1. Ti₃Ga/4H-SiC (0001̄) contact: ML-r²SCAN interface energy per unit area 0.38 J m-2